Properties predicted by machine learning for materials that may not exist (not calculations):

| compound | space group | case | functional | remark | result |
|---|---|---|---|---|---|
| SiSeS | Cmmm, #65 | P incorporated on the Se sublattice, defect formation energy minimized over growth conditions | ML-r2SCAN+rVV10 with HSE06 band edges | further charges may be stable | formation energy ΔE_f with the Fermi level at the center of the bandgap 1.04 eV |
| MgAg₂GeTeSe₃ | Cm, #8 | Te vacancy, defect formation energy minimized over growth conditions | ML-r2SCAN+rVV10 with HSE06 band edges | further charges may be stable | formation energy ΔE_f with the Fermi level at the center of the bandgap 1.63 eV |
| InBa₂O₃F | P4/nmm, #129 | Bi incorporated on the F sublattice, defect formation energy minimized over growth conditions | ML-r2SCAN with HSE06 band edges | further charges may be stable | formation energy ΔE_f with the Fermi level at the center of the bandgap 2.71 eV |
| Sr2Pd(OH)8 | P21/c | H on Sr's site, in the growth that favours it most | ML-r2SCAN with HSE06 band edges | further charges may be stable | formation energy ΔE_f with the Fermi level at the center of the bandgap 1.87 eV |
| Y3AlO6 | Cmc21 | Co on Al's site, in the growth that favours it most | ML-r2SCAN with HSE06 band edges | further charges may be stable | formation energy ΔE_f with the Fermi level at the center of the bandgap -0.05 eV |
| GaAlN2 | P-4m2 | interstitial N, in the growth that favours it most | ML-r2SCAN with HSE06 band edges | further charges may be stable | formation energy ΔE_f with the Fermi level at the center of the bandgap 5.79 eV |
| Zn10Ga5AgTe11Se3 | Cm | Zn vacancy, in the growth that favours it most | ML-r2SCAN+rVV10 with HSE06 band edges | further charges may be stable | formation energy ΔE_f with the Fermi level at the center of the bandgap 0.22 eV |
| SnZnP₁₄ | Pnma, #62 | Ge incorporated on the P sublattice, defect formation energy minimized over growth conditions | ML-r2SCAN with HSE06 band edges | further charges may be stable | formation energy ΔE_f with the Fermi level at the center of the bandgap 0.66 eV |
| MnNa₂GeO₄ | Pc, #7 | O self-interstitial, defect formation energy minimized over growth conditions | ML-r2SCAN with HSE06 band edges | further charges may be stable | formation energy ΔE_f with the Fermi level at the center of the bandgap 2.15 eV |
| Lu3Fe5O12 | P-6m2 | F on O's site, in the growth that favours it most | ML-r2SCAN with HSE06 band edges | further charges may be stable | formation energy ΔE_f with the Fermi level at the center of the bandgap -0.36 eV |
| β-magnesium silicide | - | C incorporated on the Si sublattice, defect formation energy minimized over growth conditions | ML-r2SCAN with HSE06 band edges | further charges may be stable | formation energy ΔE_f with the Fermi level at the center of the bandgap 1.70 eV |
| SnTiO₄ | Cmmm, #65 | Li in an interstitial position | an ML model of the study of a defect (r2SCAN, against HSE06's band edges) | further charges may be stable | defect formation enthalpy at mid-gap E_F under the growth conditions most favourable to the defect -0.48 eV |
| strontium trisulfide (SrS₃) | Aea2, #41 | Br incorporated on the S sublattice, defect formation energy minimized over growth conditions | ML-r2SCAN+rVV10 with HSE06 band edges | further charges may be stable | formation energy ΔE_f with the Fermi level at the center of the bandgap 0.19 eV |
| Ba2CdTe3 | Cc | Cd vacancy, in the growth that favours it most | ML-r2SCAN+rVV10 with HSE06 band edges | further charges may be stable | formation energy ΔE_f with the Fermi level at the center of the bandgap 0.80 eV |
| RuTaAs | F4̄3m, #216 | Te incorporated on the As sublattice, defect formation energy minimized over growth conditions | ML-r2SCAN with HSE06 band edges | further charges may be stable | formation energy ΔE_f with the Fermi level at the center of the bandgap 0.51 eV |
| Hg2GeTe4 | I-42m | Ge on Te's site, in the growth that favours it most | ML-r2SCAN with HSE06 band edges | further charges may be stable | formation energy ΔE_f with the Fermi level at the center of the bandgap 1.48 eV |
| Cd₂GeSiP₄ | I4̄, #82 | H in an interstitial position, defect formation energy minimized over growth conditions | ML-r2SCAN with HSE06 band edges | further charges may be stable | formation energy ΔE_f with the Fermi level at the center of the bandgap 1.58 eV |
| YBO2S | Cmc21 | S vacancy, in the growth that favours it most | ML-r2SCAN with HSE06 band edges | further charges may be stable | formation energy ΔE_f with the Fermi level at the center of the bandgap 3.17 eV |
| SnS | P2221 | interstitial Sn, in the growth that favours it most | ML-r2SCAN with HSE06 band edges | further charges may be stable | formation energy ΔE_f with the Fermi level at the center of the bandgap 1.93 eV |
| AlLu₃Si₆Br₆O₁₅ | P1, #1 | Si vacancy, defect formation energy minimized over growth conditions | ML-r2SCAN with HSE06 band edges | further charges may be stable | formation energy ΔE_f with the Fermi level at the center of the bandgap 5.65 eV |
| In₂Si₃N₆ | Cm, #8 | H in an interstitial position | an ML model of the study of a defect (r2SCAN, against HSE06's band edges) | further charges may be stable | defect formation enthalpy at mid-gap E_F under the growth conditions most favourable to the defect 0.45 eV |
| ScBi₃O₆ | R3̄, #148 | F incorporated on the O sublattice | an ML model of the study of a defect (r2SCAN, against HSE06's band edges) | further charges may be stable | defect formation enthalpy at mid-gap E_F under the growth conditions most favourable to the defect -0.01 eV |
| AlCdSbS | R3m, #160 | N incorporated on the S sublattice, defect formation energy minimized over growth conditions | ML-r2SCAN+rVV10 with HSE06 band edges | further charges may be stable | formation energy ΔE_f with the Fermi level at the center of the bandgap 3.06 eV |
| NbLi₆RbO₆ | R3̄m, #166 | Li vacancy, defect formation energy minimized over growth conditions | ML-r2SCAN with HSE06 band edges | further charges may be stable | formation energy ΔE_f with the Fermi level at the center of the bandgap -0.11 eV |
| Ga2S3 | P61 | C on S's site, in the growth that favours it most | ML-r2SCAN with HSE06 band edges | further charges may be stable | formation energy ΔE_f with the Fermi level at the center of the bandgap 2.84 eV |
| V₂NbNa₃O₉ | P3, #143 | Ca incorporated on the Nb sublattice, defect formation energy minimized over growth conditions | ML-r2SCAN with HSE06 band edges | further charges may be stable | formation energy ΔE_f with the Fermi level at the center of the bandgap 3.16 eV |
| UCa₂K₂S₆ | C2/m, #12 | U vacancy, defect formation energy minimized over growth conditions | ML-r2SCAN with HSE06 band edges | further charges may be stable | formation energy ΔE_f with the Fermi level at the center of the bandgap 3.68 eV |
| SnIn₂MgAs₄ | I4̄2m, #121 | H in an interstitial position | an ML model of the study of a defect (r2SCAN+rVV10, against HSE06's band edges) | further charges may be stable | defect formation enthalpy at mid-gap E_F under the growth conditions most favourable to the defect 1.35 eV |
| copper diphosphide (CuP₂) | P2₁/c, #14 | Mg incorporated on the Cu sublattice | an ML model of the study of a defect (r2SCAN, against HSE06's band edges) | further charges may be stable | defect formation enthalpy at mid-gap E_F under the growth conditions most favourable to the defect 1.11 eV |
| PdNa₂S₂ | Cmc2₁, #36 | S vacancy, defect formation energy minimized over growth conditions | ML-r2SCAN with HSE06 band edges | further charges may be stable | formation energy ΔE_f with the Fermi level at the center of the bandgap 1.56 eV |
| TiMg₃CaN₄ | I4₁/a, #88 | C incorporated on the N sublattice, defect formation energy minimized over growth conditions | ML-r2SCAN with HSE06 band edges | further charges may be stable | formation energy ΔE_f with the Fermi level at the center of the bandgap 1.58 eV |
| Sr₂AlO₃Au | P321, #150 | Au self-interstitial, defect formation energy minimized over growth conditions | ML-r2SCAN with HSE06 band edges | further charges may be stable | formation energy ΔE_f with the Fermi level at the center of the bandgap 1.88 eV |